Surrogate-model predictions

crystal & method & remark & W_sep [J/m²] \\
\hline
Rh(111)/NiGe(210) stack & surrogate r2SCAN+rVV10 & this method has passed no lab check, and failed one on pairs that react & 3.54 \\
film of tetragonal Ir3Si(001) on orthorhombic Ti9Se2(100) & surrogate r2SCAN+rVV10 & - & 5.99 \\